1. amorphous SiO$_{2}$-Al$_{2}$O$_{3}$ (molar ratio 94.2:5.8): ML-r2SCAN+rVV10 (remark: a learned potential made the glass) mass density 2.25 g cm⁻³